ML estimates for real and hypothetical materials:

V₁₃W₃ (Pm3̄m)
functional: ML-r2SCAN, from the Fermi surface
mean plasma frequency: 5.66 eV

AgHg₃O₆Sb (R3̄c)
functional: ML-DFT-r2SCAN
estimated band gap: 1.13 eV

Au₃Pt(100) surface (Fm3̄m)
functional: ML-DFT-r2SCAN
surface energy: 1.23 J/m2

Cd2InGaAgTe3Se4 (P21/c), Cd vacancy, in the growth that favours it most
functional: ML-r2SCAN with HSE06 band edges
remark: further charges may be stable
formation energy with Fermi level in mid gap: 0.76 eV

amorphous Al80Y11Ta9 oxide
functional: an ML model of a learned potential
density: 3.91 g/cm³

monolayer antimonene on Tl(0001)
functional: ML-r2SCAN+rVV10 with HSE06 band edges
remark: this method failed a lab check
electron barrier: 0.55 eV

amorphous Nb44Ta28Te18La10 oxide
functional: ML-r2SCAN with HSE06's shift
remark: a learned potential made the glass; this method failed a lab check
estimated Tauc gap: 4.09 eV

C₂Hf₂Ti(101̄) surface (C2/m)
functional: ML-DFT-r2SCAN
work function: 3.56 eV